Properties predicted by machine learning for possibly hypothetical materials

When orthorhombic Ag1 Al1 Na2 P2 [Cmce] (temperature: 300) is calculated with ML-r2SCAN, the average lattice thermal conductivity κ$_L$ at 300 K without isotope scattering (Boltzmann transport equation, r2SCAN) is 1.42 W/m-K.
We ran ML-r2SCAN on orthorhombic Ge1 Hf1 Mn1 [Pnma] and found that its plasma frequency ω$_p$ is 1.45 eV.
When a-Te-As-Ge-Ga-Se (24 at.% As, 18 at.% Ge, 12 at.% Ga and 3 at.% Se, balance Te) is calculated with an ML model of a learned potential, the specific mass is 5.13 g/cm³.
We ran ML-r2SCAN+rVV10 with HSE06 band edges on chalcopyrite ZnSnSb$_2$ (110) with a tetragonal WB (001) overlayer (remark: this method failed a lab check) and found that its Schottky barrier height for electrons is 0.08 eV.
We ran ML-r2SCAN+rVV10 on monolayer HfS$_2$/NiSi$_2$ (110) and found that its ideal work of separation (unrelaxed) is 0.36 J/m2.
When tetragonal Ga1 Mo1 O4 [I4$_1$/a] (temperature: 300) is calculated with ML-r2SCAN, the average lattice thermal conductivity κ$_L$ at 300 K without isotope scattering (Boltzmann transport equation, r2SCAN) is 6.3 W/m-K.
When the (110) surface plane of orthorhombic Al2 Cr1 F9 [Cmcm] is calculated with ML-r2SCAN+U, the VBM depth below vacuum is 9.20 eV.
When a-Sr-Sb-S-Se (28 at.% Sb, 17 at.% S and 16 at.% Se, balance Sr) is calculated with ML-r2SCAN with HSE06's shift (remark: a learned potential made the glass; this method failed a lab check), the estimated Tauc gap energy E$_T$ is 1.49 eV.
When the (100) surface plane of monoclinic Gd1 Li1 O2 [P2$_1$/c] (from the bulk band edges) is calculated with ML-HSE06, the VBM depth below vacuum is 5.77 eV.
When the (10$\bar{1}$1) surface plane of rhombohedral cadmium hydroxide fluoride [R3m] (from the bulk band edges) is calculated with ML-r2SCAN, the VBM depth below vacuum is 7.23 eV.
When orthorhombic Cd1 Co1 Cr1 Y2 [Imm2] is calculated with ML-r2SCAN, the elastic shear modulus is 31.6 GPa.
When monoclinic Ga4 Ni2 Zr3 [C2/m] is calculated with ML-r2SCAN, the compression modulus is 135 GPa.
We ran ML-r2SCAN on hexagonal Cd2 Tm1 [P6/mmm] and found that its Drude plasma frequency calculated with r2SCAN is 5.72 eV.
When the (0001) surface plane of rhombohedral Bi2 S1 Se2 [R$\bar{3}$m] is calculated with ML-RPBE, the RPBE-calculated hydrogen adsorption energy ΔE_H* is 1.32 eV.
When the (100) surface plane of tetragonal As1 Rh2 Te1 [P4mm] is calculated with ML-r2SCAN+rVV10, the WF is 4.69 eV.
When a film of Ba (110) on LaPO$_4$ (010) is calculated with ML-r2SCAN+rVV10 (remark: this method failed a lab check), the work of interfacial separation per unit area is 0.70 J/m2.
When Ca2AuAs [R-3] (temperature: 300) is calculated with ML-r2SCAN, the average lattice thermal conductivity κ$_L$ at 300 K without isotope scattering (Boltzmann transport equation, r2SCAN) is 1.22 W/m-K.
When W(110) on NaCl(001) (rock salt structure) is calculated with ML-r2SCAN+rVV10 with HSE06 band edges, the Schottky barrier height for electrons is 2.62 eV.
When Li2TaN2F [Pmmn] is calculated with ML-r2SCAN, the electronic dielectric constant is 5.81.
When the (001) surface plane of monoclinic barium metavanadate [P2$_1$/c] is calculated with ML-r2SCAN, the specific surface energy is 0.55 J/m2.
When Zr$_2$Cu on top of 4H-SiC (0001) is calculated with ML-r2SCAN, the interfacial energy σ is 0.84 J/m2.
When triclinic Ni4 O9 P2 [P$\bar{1}$] is calculated with ML-r2SCAN+U, the compression modulus is 129 GPa.
When Rh(111) on MoC(10−11) (tungsten carbide structure) is calculated with ML-r2SCAN+rVV10 (remark: this method failed a lab check), the work of interfacial separation per unit area is 4.62 J/m2.
When a-HfO$_2$ covered by largely disordered TiZr is calculated with ML-r2SCAN (remark: a learned potential made the glass; this method failed a lab check), the Φ$_m$,eff is 3.58 eV.
We ran ML-r2SCAN+rVV10 on monoclinic F8 Nb1 Rh1 [C2/c] and found that its estimated band gap is 1.49 eV.
When orthorhombic Al1 Cu2 Sr1 Zn1 [Imm2] is calculated with ML-r2SCAN, the plasma frequency ω$_p$ is 5.72 eV.
We ran ML-HSE06 on orthorhombic Al1 Ca2 La1 O5 [Fmmm] and found that its E$_{form}$ is -3.18 eV/atom.
We ran ML-PBE0 on rhombohedral K1 O6 Sc1 Ti2 [R$\bar{3}$] and found that its ε$_s$ is 16.8.
When Ni and Pt on each other's sites in Ni3PdPt2 [Pm] (charge: 0) is calculated with ML-r2SCAN, the energy required to interchange two atoms on nearby lattice sites is 0.02 eV.
We ran ML-HSE06 + spin-orbit coupling on Hg0.5625Zn0.1875Cd0.25Te/HgTe on ZnTe(001) (remark: this method failed a lab check) and found that its conduction band discontinuity ΔE$_c$ (positive if higher in the second layer) is -0.31 eV.
When Cs4SSe [P4/mmm] is calculated with ML-r2SCAN+rVV10 (remark: without LO-TO splitting), the highest optical phonon frequency at Γ is 153 cm⁻¹.
When Ba2ScInS5 [Cmc21] is calculated with ML-r2SCAN and r2SCAN+rVV10, the electronic dielectric constant is 5.55.